# Surrogate-model predictions (not simulated directly)

Calculations on Pnma TiSi(210) on Fm-3m LaP(100) with ML-r2SCAN+rVV10 with HSE06 band edges (remark: this method failed a lab check) yield a p-type barrier height of 0.44 eV.
With ML-r²SCAN, we obtain for orthorhombic Zn₅Ni₄La₂ [Fmmm] a Poisson ratio (ν) of 0.338.